Se$_\text{Bi}$ in Bi$_{3}$AsSe$_{3}$ [P1, no. 1] was studied in ML-HSE06 (remark: further charges may be stable), where its (+/0) thermodynamic transition level above the valence band edge equals 0.49 eV.
Within ML-r²SCAN with HSE06 band edges, O$_\text{i}$ in Y$_{5}$La$_{3}$O$_{12}$ [P1, no. 1] (remark: further charges may be stable) is found to have a (+/0) thermodynamic transition level above the valence band edge of 0.69 eV.
Si$_\text{Zn}$ in CdZn$_{2}$SiSe$_{4}$ [Pmn2$_{1}$, no. 31] was studied in ML-r²SCAN with HSE06 band edges (remark: further charges may be stable), where its (+/0) thermodynamic transition level above the valence band edge equals 1.09 eV.
V$_\text{O}$ in WAl$_{4}$Sc$_{2}$O$_{12}$ [R$\bar{3}$, no. 148] was studied in ML-r²SCAN with HSE06 band edges (remark: further charges may be stable), where its (+/0) thermodynamic transition level above the valence band edge equals 3.98 eV.
Ga$_\text{C}$ in AlScCO [P6$_{3}$mc, no. 186] was studied in ML-DD-RSH-CAM (remark: further charges may be stable), where its (+/0) thermodynamic transition level above the valence band edge equals 1.09 eV.
Within ML-r²SCAN with HSE06 band edges, interstitial Be in SnGe3O8 [Immm] (remark: further charges may be stable) is found to have a (+/0) thermodynamic transition level above the valence band edge of 3.19 eV.
Zn$_\text{La}$ in α-W$_{2}$La$_{2}$O$_{9}$ was studied in ML-r²SCAN with HSE06 band edges (remark: further charges may be stable), where its (+/0) thermodynamic transition level above the valence band edge equals 1.01 eV.
Within ML-DD-RSH-CAM, V$_\text{S}$ in AuKS [Pnma, no. 62] (remark: further charges may be stable) is found to have a (+/0) thermodynamic transition level above the valence band edge of 0.65 eV.
V$_\text{O}$ in BiY$_{2}$H$_{3}$O$_{3}$ [R$\bar{3}$m, no. 166] was studied in ML-DD-RSH-CAM (remark: further charges may be stable), where its (+/0) thermodynamic transition level above the valence band edge equals 1.87 eV.
V$_\text{Al}$ in Al$_{2}$Ag$_{2}$TeSe$_{3}$ [C2, no. 5] was studied in ML-r²SCAN with HSE06 band edges (remark: further charges may be stable), where its (+/0) thermodynamic transition level above the valence band edge equals 0.57 eV.
Ge on Cu's site in Cu2BeGeS4 [Pmn21] was studied in ML-HSE06 (remark: further charges may be stable), where its (+/0) thermodynamic transition level above the valence band edge equals 1.33 eV.
Within ML-DD-RSH-CAM, a vanadium substitutional on Zn in SnZnO$_{3}$ [R3c, no. 161] (remark: further charges may be stable) is found to have a (+/0) thermodynamic transition level above the valence band edge of 3.71 eV.
K$_\text{i}$ in NbKO$_{3}$ [R3c, no. 161] was studied in ML-HSE06 (remark: further charges may be stable), where its (+/0) thermodynamic transition level above the valence band edge equals 3.80 eV.
H$_\text{i}$ in WYN$_{3}$ [C2/c, no. 15] was studied in ML-HSE06 (remark: further charges may be stable), where its (+/0) thermodynamic transition level above the valence band edge equals 2.74 eV.
Y$_\text{Rb}$ in KRbS [Pnma, no. 62] was studied in ML-HSE06 (remark: further charges may be stable), where its (+/0) thermodynamic transition level above the valence band edge equals 3.32 eV.
Within ML-HSE06, Al$_\text{Si}$ in ZnAg$_{2}$SiSe$_{4}$ [I$\bar{4}$, no. 82] (remark: further charges may be stable) is found to have a (+/0) thermodynamic transition level above the valence band edge of 0.01 eV.